1. Rb<sub>2</sub>EuF<sub>5</sub> (103) surface in #62, from the bulk band edges: ML-HSE06 VBM depth below vacuum 7.79 eV
2. FeSiO3 in R-3, (10-11) surface, from the bulk band edges: ML-r2SCAN VBM depth below vacuum 5.55 eV
3. Na<sub>6</sub>Li<sub>2</sub>ThAs<sub>4</sub> (11-1) surface in #2, from the bulk band edges: ML-HSE06 VBM depth below vacuum 3.15 eV
4. CuCa<sub>2</sub>V<sub>2</sub>O<sub>8</sub> (10-1) surface in #14, from the bulk band edges: ML-r2SCAN VBM depth below vacuum 6.60 eV
5. BaSm2F8 in C2/m, (001) surface, from the bulk band edges: ML-r2SCAN (remark: 4f levels left out) VBM depth below vacuum 8.27 eV
6. Mg15Zn8GeSe16S8 in P1, (102) surface, from the bulk band edges: ML-r2SCAN+rVV10 VBM depth below vacuum 5.37 eV
7. In3Ga4Cu3GeO16 in P-1, (001) surface, from the bulk band edges: ML-r2SCAN VBM depth below vacuum 6.45 eV
8. SrSiF6 in R-3, (01-12) surface, from the bulk band edges: ML-r2SCAN VBM depth below vacuum 9.83 eV
9. orthorhombic silver niobate (120) surface in #57, from the bulk band edges: ML-HSE06 VBM depth below vacuum 7.35 eV
10. PaIO<sub>6</sub> (111) surface in #108, from the bulk band edges: ML-r2SCAN VBM depth below vacuum 7.91 eV
11. Sr<sub>2</sub>MgCrN<sub>4</sub> (110) surface in #31, from the bulk band edges: ML-r2SCAN VBM depth below vacuum 2.38 eV
12. HfO2 in P42/mnm, (101) surface, from the bulk band edges: ML-r2SCAN VBM depth below vacuum 7.19 eV
13. ScSF (111) surface in #129, from the bulk band edges: ML-HSE06 VBM depth below vacuum 6.25 eV
14. nitrosonium hexafluoroarsenate (100) surface in #205, from the bulk band edges: ML-HSE06 VBM depth below vacuum 11.28 eV
15. CsLuO<sub>3</sub> (010) surface in #2, from the bulk band edges: ML-HSE06 VBM depth below vacuum 3.76 eV
16. rubidium tetrachloromanganate(II) in #139, (100)-oriented surface, from the bulk band edges: ML-r2SCAN+U+rVV10 VBM depth below vacuum 6.02 eV
17. Al2Zr2O7 in C2/m, (010) surface, from the bulk band edges: ML-HSE06 VBM depth below vacuum 7.57 eV
18. magnesium orthosilicate (100) surface in #62, from the bulk band edges: ML-HSE06 VBM depth below vacuum 6.56 eV
19. YbBiO<sub>4</sub> (121) surface in #13, from the bulk band edges: ML-r2SCAN VBM depth below vacuum 6.95 eV
20. calcium metatantalate (001) surface in #51, from the bulk band edges: ML-HSE06 VBM depth below vacuum 8.09 eV
21. MgHg2Se3 in Imm2, (010) surface, from the bulk band edges: ML-r2SCAN+rVV10 VBM depth below vacuum 6.05 eV
22. NaInO2 in R-3m, (11-23) surface, from the bulk band edges: ML-r2SCAN VBM depth below vacuum 5.40 eV
23. Hg<sub>3</sub>MgTe<sub>4</sub> (001) surface in #121, from the bulk band edges: ML-r2SCAN VBM depth below vacuum 5.20 eV
24. ThAs2O7 in P-1, (110) surface, from the bulk band edges: ML-HSE06 VBM depth below vacuum 9.28 eV
25. Tl<sub>2</sub>CdHgAs<sub>2</sub>Se<sub>6</sub> (001) surface in #64, from the bulk band edges: ML-HSE06 VBM depth below vacuum 5.26 eV
26. LaNbO4 in I41/a, (101) surface, from the bulk band edges: ML-r2SCAN VBM depth below vacuum 5.68 eV
27. SrYLaTe4 in P2/m, (100) surface, from the bulk band edges: ML-r2SCAN+rVV10 VBM depth below vacuum 4.68 eV
28. Te<sub>3</sub>SO<sub>12</sub> (101) surface in #4, from the bulk band edges: ML-HSE06 VBM depth below vacuum 9.50 eV
29. Cs<sub>2</sub>Nb<sub>6</sub>VCl<sub>18</sub> (01-12) surface in #148, from the bulk band edges: ML-HSE06 VBM depth below vacuum 4.74 eV
30. KAuO (101) surface in #139, from the bulk band edges: ML-r2SCAN VBM depth below vacuum 3.09 eV
31. CoHfSbO6 in P42nm, (110) surface, from the bulk band edges: ML-r2SCAN+U VBM depth below vacuum 7.77 eV
32. Ba<sub>3</sub>MgRhO<sub>6</sub> (1-10) surface in #2, from the bulk band edges: ML-r2SCAN VBM depth below vacuum 2.73 eV